Compound	Space group	Theory	ρλ figure of merit along the worst transport axis [×10⁻¹⁶ Ω m²]
O3Ni4Ga7	C2/m	ML-r2SCAN	52
Mn6Ga2Ge	C2/m	ML-r2SCAN	29.6
Ca3Hf2Ga2	C2/m	ML-r2SCAN	86
Sr3In3Pd8	Immm	ML-r2SCAN	27.9
Sc5Al5Fe8Au2	P4/mmm	ML-r2SCAN	39.2
Sc5Mn2Bi2	Imm2	ML-r2SCAN	140
Mg3Cu4Zn2	C2/m	ML-r2SCAN	12.5
MnCoV12	Amm2	ML-r2SCAN	12.6